A fitted model's guesses for materials that may not exist (not first-principles results)

Zn<sub>5</sub>Te<sub>4</sub>S (#44), gold at the zinc position by ML-HSE06 hybrid DFT (remark: further charges may be stable) -> transition level above valence band (0/-1) 0.33 eV
La-terminated La<sub>2</sub>SiO<sub>5</sub>(010) covered by Be(0001) by ML-r2SCAN+rVV10 (remark: this method failed a lab check) -> work of separation 0.95 J/m²
KAuIn<sub>2</sub>S<sub>4</sub> (#11) by ML-r2SCAN+rVV10 -> shear modulus 18.5 GPa
face-centered cubic platinum, La in dilute solid solution by ML-r2SCAN meta-GGA -> heat of solution from its element -2.50 eV
Ti<sub>9</sub>Nb<sub>3</sub>O<sub>4</sub> (#115) by ML-r2SCAN meta-GGA (remark: without LO-TO splitting) -> top optical phonon 555 cm⁻¹
SrAl<sub>4</sub> (#139), Al–Sr antisite pair, charge: 0 by ML-r2SCAN meta-GGA -> energy to exchange two nearby atoms 3.79 eV
amorphous Al39Ti38La23 oxide by ML-r2SCAN meta-GGA (remark: a learned potential made the glass) -> static dielectric constant 18.6
Sn(OH)Br (#82) by ML-r2SCAN+U -> predicted band gap 2.94 eV
BiOBr(001)/BiPO<sub>4</sub>(0001) stack by ML-r2SCAN+rVV10 (remark: this method failed a lab check) -> work of separation 0.27 J/m²
NaCaMnO4 (Pnma) by ML-r2SCAN+U and HSE06 -> static permittivity 9.3
Sb<sub>4</sub>AsS<sub>8</sub> (#1) by ML-r2SCAN+rVV10 -> energy of formation -0.18 eV per atom
rubidium tetraselenotungstate (#62) by ML-r2SCAN+rVV10 -> predicted band gap 1.54 eV
AgBi<sub>5</sub>Te<sub>8</sub> (#216) by ML-r2SCAN+rVV10 (remark: without LO-TO splitting) -> top optical phonon 147 cm⁻¹
Zn10Sn15O44 (P1) by ML-HSE06 hybrid DFT -> predicted band gap 1.89 eV
plumbous oxide (#57), vanadium at the lead position by ML-HSE06 hybrid DFT (remark: further charges may be stable) -> transition level above valence band (+1/0) 2.38 eV
SrTiNi<sub>8</sub>O<sub>10</sub> (#150) by ML-r2SCAN meta-GGA (remark: without LO-TO splitting) -> top optical phonon 642 cm⁻¹